Provenance: each value below was estimated by a machine-learned model emulating the named method, and none was calculated or measured. Some random noise has been added.

The entry for the Hf interstitial at the interface that Ge(110) forms with PdH (remark: an idealized interface) records the estimated r2SCAN dopant segregation energy as about -2.9 eV.
For a system consisting of a single F interstitial located at the Ge(110)/NbGe2 boundary (remark: an idealized interface), the estimated r2SCAN dopant segregation energy is about -0.8 eV.
The short answer is that the estimated r2SCAN interfacial segregation energy (energy at the preferred interface site, taking the semiconductor interior as zero) for the NiSi2/Si(110) interface with substitutional Ge (remark: an idealized interface) is 0.0 eV.
Within estimated r2SCAN, the segregation energy for P on the Si sublattice at the boundary between SiGe(110) and a film of V3Ge (remark: an idealized interface) comes to -1.5 eV.
At the estimated r2SCAN level, the interface segregation energy (referenced to the dopant inside the semiconductor, negative if the best interface site attracts it) for the Mo_i defect located at the Ge(001)/CoSi boundary (remark: an idealized interface) is -3.1 eV.
The estimated r2SCAN prediction for the segregation energy (negative when the best interface site is more stable than a site inside the semiconductor) of interstitial Ni sitting between the Mo3Ge film and the Si(111) surface (remark: an idealized interface) is about -1.9 eV.
The short answer is that the estimated r2SCAN segregation energy (final minus initial energy as the dopant leaves the semiconductor interior for the best interface site) for the Ta interstitial at an interface site in the V/Si(110) stack (remark: an idealized interface) is -2.8 eV.
